Machine-learning estimates, not calculations

crystal; theory; ideal work of separation [J/m2]
I-4 Zr3Te(100) on P6/mmm YB2(11-20); surrogate r²SCAN+rVV10; 3.2